Machine-learning estimates for materials that may not exist.

[ML-DFT (r2SCAN)] NbAu2 on SiGe(110): interfacial energy per unit area (γ_int) = 0.97 J m⁻²
[ML-hybrid DFT (HSE06)] Ag4GeSb2TeSe7 (P2_1/c, #14): estimated electronic band gap = 1.14 eV